Neural-network predictions for real and hypothetical materials (not first-principles results):

Task: estimate the ML-DFT (r2SCAN) result for Au2IrO5 in C2/c.
Answer: reflectance at a wavelength of 450 nm 27 %

Q: What does ML-r2SCAN+U+rVV10 shifted to the HSE06 gap give for monoclinic K3Os2Br9 in #4?
A: The predicted absorption edge offset above E_g is 0.06 eV.

Task: estimate the ML-r2SCAN+rVV10 with HSE06 band edges result for Pm-3m PdCu3(100) on R-3m RbErS2(10-11) (remark: this method failed a lab check; 4f levels left out).
Answer: Schottky barrier height for holes 2.4 eV

Q: What does ML-DFT (r2SCAN) give for monoclinic Nb2Rh2Pd in #12 (remark: probably metallic, and in good metals electrons carry most of the heat)?
A: The minimum lattice contribution to the thermal conductivity is 1.0 W/m·K.

Task: estimate the ML-DFT (r2SCAN) result for La3TeIn3Ge2 in P-62m (remark: probably metallic, and in good metals electrons carry most of the heat).
Answer: minimum lattice contribution to the thermal conductivity 0.48 W/m·K

Q: What does ML-DFT (r2SCAN) give for monoclinic Y6Sb2P3Se in #12?
A: The σ_abs/V for a small spherical nanoparticle in water at λ = 700–1350 nm is 5.7 μm²/μm³.

Task: estimate the ML-DFT (r2SCAN) result for tetragonal Sr2LaDyFe4 in #99.
Answer: ρ_calc 5.5 g/cm^3

Q: What does ML-r2SCAN+U+rVV10 give for monoclinic Sr4Be2NbV2Br18 in #12?
A: The vibrational Helmholtz energy A_vib at 298 K is -45 meV atom⁻¹.

Q: What does ML-r2SCAN+rVV10 give for monoclinic Ti2IrSe6 in #12?
A: The Debye temp. is 205 K.

Task: estimate the ML-DFT (r2SCAN) result for orthorhombic Y2Ir3Ga2 in #55.
Answer: atomization energy per atom with SOC 5.6 eV atom⁻¹

Task: estimate the ML-DFT (r2SCAN) result for hexagonal CaInAs in #187.
Answer: solar energy absorption of an opaque layer 57 %

Q: What does ML-r2SCAN with HSE06 band edges give for the tantalum disilicide/3C-SiC(110) interface (remark: this method failed a lab check)?
A: The Schottky barrier height for holes is 1.7 eV.

Q: What does ML-DFT (r2SCAN) give for rhombohedral Ce2Co15Ni2 in #166?
A: The net spin moment is 1.29 μB/atom.

Task: estimate the ML-DFT (r2SCAN) result for cubic VPtIrSb in #216.
Answer: predicted band gap with SOC 0.0 eV

Q: What does ML-r2SCAN+rVV10 give for tetragonal Ba3InSe4Cl in #140 (at 300 K)?
A: The percent 4-phonon contribution to τ⁻¹ of heat-carrying phonons is 20.

Q: What does ML-r2SCAN+rVV10 shifted to the HSE06 gap give for C4H6P4Se in P21/c?
A: The ideal solar conversion efficiency of a 0.5 micron thick PV cell without phonon-assisted absorption is 1 %.